Within ML-r²SCAN+rVV10, Mn$_2$S$_3$O (Cm, #8) is found to have a least unscreened plasma energy over polarisations of 0.87 eV.
In2Ga3 (P-1) was studied in ML-DFT (r2SCAN), where its least unscreened plasma energy over polarisations equals 6.19 eV.
Within ML-DFT (r2SCAN), Y$_4$SiC$_2$S (P$\bar{6}$m2, #187) is found to have a least unscreened plasma energy over polarisations of 0.20 eV.
Ho$_2$PtGe$_6$ (Amm2, #38) was studied in ML-DFT (r2SCAN), where its least unscreened plasma energy over polarisations equals 2.24 eV.